crystal & functional & remark & dielectric constant κ (static) \\
\hline
amorphous Lu61Al39 oxynitride with 12% N & ML-r²SCAN & a learned potential made the glass & 13.5 \\
amorphous Ge₀.₀₅Sb₀.₀₆Se₀.₀₈S₀.₈₁ & ML-r²SCAN & a learned potential made the glass & 6.29 \\
amorphous Ta₀.₆₇Pb₀.₂₆Si₀.₀₇O₂.₀₇₅ & ML-r²SCAN & a learned potential made the glass & 18.6 \\
amorphous SiBaBOxNy (Si:Ba:B = 69:18:13, O:N = 92:8) & ML-r²SCAN & a learned potential made the glass & 6.40 \\
amorphous Sn52Zr28Y20 oxide & ML-r²SCAN & a learned potential made the glass & 17.3 \\
amorphous La52Hf44Sr4 oxide & ML-r²SCAN & a learned potential made the glass & 22.2 \\
amorphous Y92Al8 oxynitride with 48% N & ML-r²SCAN & a learned potential made the glass & 20.4 \\
amorphous Y₀.₅₈N₀.₃O₀.₁₂ (density 2.502 g/cm³) & ML-r²SCAN & a learned potential made the glass & 16.8 \\
amorphous Si77C15H8 at 2.334 g/cm³ & ML-r²SCAN & a learned potential made the glass & 16.6 \\
amorphous Hf₀.₄La₀.₂₆Ti₀.₁₈Al₀.₁₆O₁.₇₉ & ML-r²SCAN & a learned potential made the glass & 20.2 \\
amorphous W₀.₆₂Al₀.₁₆Ti₀.₁₃Hf₀.₀₉O₂.₅₄ & ML-r²SCAN & a learned potential made the glass & 10.2 \\
amorphous Ta₀.₁P₀.₁₂Se₀.₃₅S₀.₄₃ & ML-r²SCAN & a learned potential made the glass & 9.0 \\
amorphous Ta53Hf22B14Sr11 oxide & ML-r²SCAN & a learned potential made the glass & 15.6 \\
amorphous Ta66Al22Nb12 oxide & ML-r²SCAN & a learned potential made the glass & 15.6 \\
amorphous Ge₀.₆₈As₀.₂₅S₀.₀₇ & ML-r²SCAN & a learned potential made the glass & 22.8 \\
amorphous Ti–S (25 at.% Ti and 75 at.% S) & ML-r²SCAN & a learned potential made the glass & 16.2 \\
amorphous AlTaOxNy (Al:Ta = 60:40, O:N = 69:31) & ML-r²SCAN & a learned potential made the glass & 14.4 \\
amorphous Y₀.₉La₀.₁O₁.₅ & ML-r²SCAN & a learned potential made the glass & 18.8 \\
amorphous In₀.₂₃Te₀.₁₆Se₀.₃₃S₀.₂₈ & ML-r²SCAN & a learned potential made the glass & 19.7 \\
amorphous Si₀.₅₆Nb₀.₂₄Y₀.₂O₂.₀₂ & ML-r²SCAN & a learned potential made the glass & 9.1 \\
amorphous Si51N21Ta14H14 at 2.093 g/cm³ & ML-r²SCAN & a learned potential made the glass & 13.0 \\
amorphous Al59Zr31Mg10 oxide & ML-r²SCAN & a learned potential made the glass & 13.4 \\
amorphous HfLaAlOxNy (Hf:La:Al = 62:30:8, O:N = 59:41) & ML-r²SCAN & a learned potential made the glass & 23.3 \\
amorphous Zn₀.₇₂W₀.₂₂Sn₀.₀₆O₁.₅ & ML-r²SCAN & a learned potential made the glass & 13.8 \\
amorphous As32Al14Sb8Te46 & ML-r²SCAN & a learned potential made the glass & 21.8 \\
amorphous InMgTaOxNy (In:Mg:Ta = 53:40:7, O:N = 57:43) & ML-r²SCAN & a learned potential made the glass & 16.5 \\
amorphous Ni58La23Mg19 oxide & ML-r²SCAN & a learned potential made the glass & 16.0 \\
amorphous Si48K37B15 oxide & ML-r²SCAN & a learned potential made the glass & 5.66 \\
amorphous Zn₀.₄₃Si₀.₄₂Ga₀.₁₅O₁.₄₉₅ & ML-r²SCAN & a learned potential made the glass & 8.0 \\
amorphous AlHfSrOxNy (Al:Hf:Sr = 77:17:6, O:N = 50:50) & ML-r²SCAN & a learned potential made the glass & 12.0 \\
amorphous Si₀.₅₉Ti₀.₁₈Ba₀.₁₆La₀.₀₇O₁.₈₀₅ & ML-r²SCAN & a learned potential made the glass & 9.1 \\
amorphous Si78Hf22 oxynitride with 47% N & ML-r²SCAN & a learned potential made the glass & 8.8 \\